Learned estimates of DFT results for possibly hypothetical materials (not first-principles results)

| crystal | symmetry | theory | static k value |
|---|---|---|---|
| MnB2SeS3 | P-1 | ML-r²SCAN and HSE06 | 7.5 |
| strontium dysprosium oxide (SrDy₂O₄) | P4₁ | ML-PBE0 | 16.0 |